Q: What does ML-r2SCAN give for ZnIr2Zr3Lu3 in P-62m?
A: The lowest principal unscreened plasma frequency is 2.03 eV.

Task: estimate the ML-r2SCAN result for Ag5ZnGa8 in I-4.
Answer: lowest principal unscreened plasma frequency 4.23 eV

Task: estimate the ML-r2SCAN result for Ca6YInSb4Au4 in Pnma.
Answer: lowest principal unscreened plasma frequency 0.76 eV

Q: What does ML-r2SCAN give for Ru3CrV2Mn2 in Pmmm?
A: The lowest principal unscreened plasma frequency is 2.96 eV.

Q: What does ML-r2SCAN give for Ni6CoCr in P4/mmm?
A: The lowest principal unscreened plasma frequency is 3.83 eV.

Q: What does ML-r2SCAN give for Ti2InGa3 in Cm?
A: The lowest principal unscreened plasma frequency is 2.33 eV.

Task: estimate the ML-r2SCAN result for Au3Pd9Cu4Al16La2Ca6 in P1.
Answer: lowest principal unscreened plasma frequency 2.74 eV

Task: estimate the ML-r2SCAN result for BaLa2Ga6 in P6/mmm.
Answer: lowest principal unscreened plasma frequency 2.43 eV

Q: What does ML-r2SCAN+rVV10 give for PdAsTe3 in P21/m?
A: The lowest principal unscreened plasma frequency is 3.09 eV.

Task: estimate the ML-r2SCAN result for Bi2InPt7As2 in I4/mmm.
Answer: lowest principal unscreened plasma frequency 2.77 eV

Task: estimate the ML-r2SCAN result for RhNi2Cu5 in Fdd2.
Answer: lowest principal unscreened plasma frequency 3.85 eV

Q: What does ML-r2SCAN give for TcMo4Si3 in I4/mcm?
A: The lowest principal unscreened plasma frequency is 2.61 eV.

Q: What does ML-r2SCAN give for ScNi6In6 in Immm?
A: The lowest principal unscreened plasma frequency is 2.69 eV.

Task: estimate the ML-r2SCAN result for Ir2WZn3 in P4/mmm.
Answer: lowest principal unscreened plasma frequency 4.12 eV

Task: estimate the ML-r2SCAN result for ZnAgSr4 in P4/mmm.
Answer: lowest principal unscreened plasma frequency 3.34 eV

Q: What does ML-r2SCAN give for In2Au4Ca in I4/mcm?
A: The lowest principal unscreened plasma frequency is 5.14 eV.

Q: What does ML-r2SCAN give for CaIrC2 in Amm2?
A: The lowest principal unscreened plasma frequency is 1.78 eV.

Task: estimate the ML-r2SCAN result for Sc3AsTe in P21/m.
Answer: lowest principal unscreened plasma frequency 1.54 eV

Task: estimate the ML-r2SCAN result for V4CrC2S in P-6m2.
Answer: lowest principal unscreened plasma frequency 2.13 eV

Task: estimate the ML-r2SCAN result for Fe6Si2C in P-62m.
Answer: lowest principal unscreened plasma frequency 2.66 eV

Q: What does ML-r2SCAN give for GaPdNiLa in R3m?
A: The lowest principal unscreened plasma frequency is 3.64 eV.

Q: What does ML-r2SCAN give for Rh8Ga6Zn2LaSr5 in P-4m2?
A: The lowest principal unscreened plasma frequency is 2.10 eV.

Task: estimate the ML-r2SCAN result for Au8La9Sr3O24 in R3.
Answer: lowest principal unscreened plasma frequency 0.30 eV

Q: What does ML-r2SCAN give for NiSrSi in P21/c?
A: The lowest principal unscreened plasma frequency is 1.84 eV.

Task: estimate the ML-r2SCAN result for YbNAg5 in P4/mmm.
Answer: lowest principal unscreened plasma frequency 3.34 eV

Task: estimate the ML-r2SCAN result for InIr2PtB in P4/mmm.
Answer: lowest principal unscreened plasma frequency 2.02 eV

Task: estimate the ML-r2SCAN result for SnRh6Zr5 in Immm.
Answer: lowest principal unscreened plasma frequency 2.16 eV

Q: What does ML-r2SCAN give for Nb3CoMo8 in Immm?
A: The lowest principal unscreened plasma frequency is 4.44 eV.

Task: estimate the ML-r2SCAN result for Th2Ge4Ru2Se in P31m.
Answer: lowest principal unscreened plasma frequency 1.90 eV

Task: estimate the ML-r2SCAN result for Ga4Pt3IrLa2 in Pma2.
Answer: lowest principal unscreened plasma frequency 2.34 eV

Task: estimate the ML-r2SCAN result for Ba2GeBi6Pt6 in C2/m.
Answer: lowest principal unscreened plasma frequency 2.31 eV

Q: What does ML-r2SCAN give for NiCo3Zr4Ba10 in I4mm?
A: The lowest principal unscreened plasma frequency is 1.06 eV.